{"compound": "ThCrSi", "space_group": "Pnma, #62", "method": "ML-DFT-r2SCAN", "vibrational zero-point energy [meV atom⁻¹]": 31.9}
{"compound": "PbAsO3Cl", "space_group": "P2/c", "method": "ML-r2SCAN+rVV10", "vibrational zero-point energy [meV atom⁻¹]": 57.7}
{"compound": "Na7SrLiCa7As8", "space_group": "P4/nmm, #129", "method": "ML-DFT-r2SCAN", "vibrational zero-point energy [meV atom⁻¹]": 28.2}
{"compound": "VIn4", "space_group": "P-3m1, #164", "method": "ML-r2SCAN+rVV10", "vibrational zero-point energy [meV atom⁻¹]": 22.8}